Machine-learning estimates, not calculations

[ML-predicted r²SCAN+rVV10] P4/nmm HfSiS(001)/P63/mmc CaIn2P2(0001) junction (remark: this method failed a lab check: work of separation): work of separation per unit area = 0.9 J/m^2
[ML-predicted r²SCAN+rVV10] R32 Ni3Se2(10-11)/Fm-3m Th(111) junction: work of separation per unit area = 2.7 J/m^2
[ML-predicted r²SCAN+rVV10] Fm-3m TiC(100)/Pn-3m Ag2O(100) junction (remark: this method failed a lab check: work of separation): work of separation per unit area = 2.2 J/m^2
[ML-predicted r²SCAN+rVV10] P-3m1 Zr5Te6(11-20)/Pm-3m FeCo(110) junction: work of separation per unit area = 2.8 J/m^2
[ML-predicted r²SCAN+rVV10] Im-3m Na(110)/I4/m Nb21S8(110) junction: work of separation per unit area = 1.2 J/m^2
[ML-predicted r²SCAN+rVV10] Pm-3m SrTl(110)/Fm-3m CaF2(110) junction (remark: this method failed a lab check: work of separation): work of separation per unit area = 1.2 J/m^2
[ML-predicted r²SCAN+rVV10] P63/m Nb3S4(10-10)/Fm-3m Ag(110) junction: work of separation per unit area = 1.4 J/m^2
[ML-predicted r²SCAN+rVV10] Pm-3m MgAg(100)/P63/mmc InGaO3(10-12) junction (remark: this method failed a lab check: work of separation): work of separation per unit area = 2.6 J/m^2
[ML-predicted r²SCAN+rVV10] R-3m Pt2Te3(0001)/I4/mmm VNi3(001) junction: work of separation per unit area = 2.1 J/m^2
[ML-predicted r²SCAN+rVV10] Pnma SrHfO3(010)/R-3m RbHoO2(0001) junction: work of separation per unit area = 0.4 J/m^2
[ML-predicted r²SCAN+rVV10] Pm-3m VTc(110)/Fdd2 Y3Ge5(001) junction: work of separation per unit area = 3.3 J/m^2
[ML-predicted r²SCAN+rVV10] P4/mmm TiAl(110) on Cmce FeSi2(110) (remark: this method failed a lab check: work of separation): work of separation per unit area = 3.2 J/m^2
[ML-predicted r²SCAN+rVV10] Fm-3m PrH2(110) on P63/mmc PtSn(10-11): work of separation per unit area = 2.3 J/m^2
[ML-predicted r²SCAN+rVV10] Fd-3m LuIr2(110)/P6/mmm MgB2(10-11) junction: work of separation per unit area = 3.7 J/m^2
[ML-predicted r²SCAN+rVV10] Pmmn RuB2(001)/Fddd TiSi2(001) junction: work of separation per unit area = 4 J/m^2
[ML-predicted r²SCAN+rVV10] P4/mbm Ta3B2(100)/P42/mnm SnO2(110) junction (remark: this method failed a lab check: work of separation): work of separation per unit area = 3.3 J/m^2